At the ML-r2SCAN level, BiSb2Se4 in Cmcm shows a resistivity at 300 K of 134 μΩ cm.
According to ML-r2SCAN, Y5BTe4 in Pmmn has a resistivity at 300 K of 60 μΩ cm.
At the ML-r2SCAN level, Ti5Cd2O2 in Fmm2 shows a resistivity at 300 K of 84 μΩ cm.
At the ML-r2SCAN level, Ti13Nb3B4C9N5 in P1 shows a resistivity at 300 K of 31.2 μΩ cm.
At the ML-r2SCAN level, Pd2InTe3 in P-3m1 shows a resistivity at 300 K of 50 μΩ cm.
According to ML-r2SCAN, Ta3Ni2Si in Fd-3m has a resistivity at 300 K of 246 μΩ cm.
According to ML-r2SCAN, Y2Sc6O in I4/mmm has a resistivity at 300 K of 129 μΩ cm.
At the ML-r2SCAN level, K2GaMg in Cmcm shows a resistivity at 300 K of 45.9 μΩ cm.
At the ML-r2SCAN level, Zn15Ni3Rh2 in Cm shows a resistivity at 300 K of 18.5 μΩ cm.
At the ML-r2SCAN level, Mn3Nb2Si6Mo3 in Cmcm shows a resistivity at 300 K of 96 μΩ cm.
According to ML-PBEsol, Rh3Bi2S2 in R-3m has a resistivity at 300 K of 73 μΩ cm.
According to ML-r2SCAN, AgAu2InSb2 in P-3m1 has a resistivity at 300 K of 27.1 μΩ cm.
According to ML-r2SCAN, Ti2N5Mo4 in C2/m has a resistivity at 300 K of 73 μΩ cm.
According to ML-r2SCAN, Ba3Ti5InRu4Au3 in P-3m1 has a resistivity at 300 K of 61 μΩ cm.
According to ML-PBEsol, Mg3V2Cu15Pt10 in P-6m2 has a resistivity at 300 K of 21.1 μΩ cm.
According to ML-r2SCAN, Sc2AsP in Fd-3m has a resistivity at 300 K of 20.1 μΩ cm.
At the ML-r2SCAN level, Ti3NiAs4C in Amm2 shows a resistivity at 300 K of 48 μΩ cm.
At the ML-r2SCAN level, LiFe16Al15 in P-62m shows a resistivity at 300 K of 66 μΩ cm.
At the ML-PBEsol with spin–orbit coupling level, Ni2AsSe2 in I213 shows a resistivity at 300 K of 40.6 μΩ cm.
According to ML-PBEsol, Pt3S2 in Pmmm has a resistivity at 300 K of 16.1 μΩ cm.
According to ML-r2SCAN, Ba2LaCrN6 in Cmcm has a resistivity at 300 K of 97 μΩ cm.
According to ML-PBEsol with spin–orbit coupling, GeC in Fm-3m has a resistivity at 300 K of 17.2 μΩ cm.
According to ML-PBEsol, La3Pd2Ga3 in Pnma has a resistivity at 300 K of 166 μΩ cm.
According to ML-PBEsol with spin–orbit coupling, Sr2IrPd3Ga4 in P-4m2 has a resistivity at 300 K of 26.4 μΩ cm.